- Mg0.9375Cd0.0625S–Al0.8125In0.1875P heterointerface, pseudomorphic on GaAs(001): ML-HSE06 + SOC (remark: this method failed a lab check) Ev(Cd0.0625Mg0.9375S) - Ev(In0.1875Al0.8125P) -1.75 eV
- Ga2 Pd8 Te1 (No. 12), (20-1) facet: ML-RPBE RPBE adsorption energy of H -0.23 eV
- As11 Ba3 Cs3 Ga1 In7 (No. 143): ML-r²SCAN and r²SCAN+rVV10 clamped-ion dielectric permittivity ε(∞) 9.7
- NbCu8Cd3 (R3m), (0001) surface: ML-RPBE *OH adsorption energy ΔE from RPBE -0.14 eV